Estimates for ideal, clean interfaces

β′-TaRu(101)/TiO2(100) (P4_2/mnm) interface | ML-predicted r2SCAN+rVV10 (remark: this method failed a lab check: work of separation) | work of separation per unit area 2.75 J/m²
monoclinic Nb2O5(111)/rhombohedral RbTbSe2(10-14) interface | ML-predicted r2SCAN+rVV10 | work of separation per unit area 0.7 J/m²
I41/amd Mo2N(001) on P63/mmc ZrNi3(10-10) | ML-predicted r2SCAN+rVV10 | work of separation per unit area 3.8 J/m²
tetragonal MoSi2(101)/antiperovskite Ti3AlN(100) interface | ML-predicted r2SCAN+rVV10 | work of separation per unit area 3.25 J/m²
anti-ThCr2Si2-type Gd2BiO2(001)/rhombohedral SbI3(0001) interface | ML-predicted r2SCAN+rVV10 (remark: this method failed a lab check: work of separation) | work of separation per unit area 1.93 J/m²
α-MoGe2(100)/γ′-Cu3Al(021) interface | ML-predicted r2SCAN+rVV10 | work of separation per unit area 2.84 J/m²
tetragonal Ta2B(101)/tetragonal Sr2ZnN2(001) interface | ML-predicted r2SCAN+rVV10 (remark: this method failed a lab check: work of separation) | work of separation per unit area 2.78 J/m²
CuAu(101) on a ScN(001) (rock salt structure) substrate | ML-predicted r2SCAN+rVV10 (remark: this method failed its lab check) | interface separation energy 1.28 J/m²
trigonal Ge2Sb2Te5(0001)/orthorhombic Si2N2O(010) interface | ML-predicted r2SCAN+rVV10 | work of separation per unit area 0.4 J/m²
tetragonal NbPd3(101)/hexagonal CdSe(10-10) interface | ML-predicted r2SCAN+rVV10 (remark: this method failed a lab check: work of separation) | work of separation per unit area 1.99 J/m²
orthorhombic Cu3Sn(100)/rhombohedral CrBr3(0001) interface | ML-predicted r2SCAN+rVV10 (remark: this method failed a lab check: work of separation) | work of separation per unit area 0.28 J/m²
fcc Pd(110)/cubic AlP(111)A interface | ML-predicted r2SCAN+rVV10 (remark: this method failed a lab check: work of separation) | work of separation per unit area 3.35 J/m²
hcp Lu(0001)/cubic CaSe(100) interface | ML-predicted r2SCAN+rVV10 (remark: this method failed a lab check: work of separation) | work of separation per unit area 1.08 J/m²
hexagonal Pt2Ge(10-10)/cubic LuRh2(110) interface | ML-predicted r2SCAN+rVV10 | work of separation per unit area 3.96 J/m²
R-3m Y2C(0001) on Pm-3m ZrRu(110) | ML-predicted r2SCAN+rVV10 | work of separation per unit area 2.79 J/m²
α-Ga(111)/cubic Mg3NF3(100) interface | ML-predicted r2SCAN+rVV10 (remark: this method failed a lab check: work of separation) | work of separation per unit area 0.92 J/m²
hexagonal Yb3Si5(10-11)/tetragonal NbP(101) interface | ML-predicted r2SCAN+rVV10 | work of separation per unit area 2.42 J/m²
cubic CoGa(110)/tetragonal BiOBr(001) interface | ML-predicted r2SCAN+rVV10 (remark: this method failed a lab check: work of separation) | work of separation per unit area 0.29 J/m²
I-42d AgGaS2(101) on Pm-3m CsPbBr3(100) | ML-predicted r2SCAN+rVV10 | work of separation per unit area 0.45 J/m²
I4/mcm Ta2Si(112) on I4/mcm Ta2Ni(110) | ML-predicted r2SCAN+rVV10 | work of separation per unit area 6.22 J/m²
monoclinic NbTe2(20-1)/Pu2C3-type Y2C3(110) interface | ML-predicted r2SCAN+rVV10 | work of separation per unit area 1.7 J/m²
tetragonal MoSi2(101)/cubic SrSe(100) interface | ML-predicted r2SCAN+rVV10 (remark: this method failed a lab check: work of separation) | work of separation per unit area 0.8 J/m²
tetragonal ZnSiAs2(110)/tetragonal AgAuF4(110) interface | ML-predicted r2SCAN+rVV10 | work of separation per unit area 1.65 J/m²
P6/mmm LaCu2(10-10) on Pm-3m TmAu(100) | ML-predicted r2SCAN+rVV10 | work of separation per unit area 2.84 J/m²
Fm-3m NbN(100) on I4/mcm Fe2B(001) | ML-predicted r2SCAN+rVV10 | work of separation per unit area 2.92 J/m²
WC-type MoP(10-11)/cubic PbSe(100) interface | ML-predicted r2SCAN+rVV10 (remark: this method failed a lab check: work of separation) | work of separation per unit area 1.75 J/m²
body-centered tetragonal In(001)/cubic V3Si(100) interface | ML-predicted r2SCAN+rVV10 | work of separation per unit area 2.42 J/m²
P4/mbm Hf3Ge2(110) on Fm-3m La(111) | ML-predicted r2SCAN+rVV10 | work of separation per unit area 3.13 J/m²
marcasite-type CuSe2(010)/tetragonal Sn(110) interface | ML-predicted r2SCAN+rVV10 | work of separation per unit area 0.76 J/m²
Ca(001) on a HfSi2(111) (C49 structure) substrate | ML-predicted r2SCAN+rVV10 (remark: this method has passed no lab check, and failed one on pairs that react) | interface separation energy 2.3 J/m²
NiAl(110) on a BaO-terminated BaTiO3(001) (cubic perovskite structure) substrate | ML-predicted r2SCAN+rVV10 (remark: this method failed a lab check: a work of adhesion's change between two substrates) | interface separation energy 0.75 J/m²
fcc Al(110)/orthorhombic Sb2Se3(100) interface | ML-predicted r2SCAN+rVV10 (remark: this method failed a lab check: work of separation) | work of separation per unit area 0.66 J/m²